Surrogate-model predictions

Formula; Method; Remark; Ideal work of separation (W_sep) [J m-2]
Hf (0001) on a PrScO₃ (101) substrate; ML-r2SCAN+rVV10; this method failed a lab check: work of separation; 2.36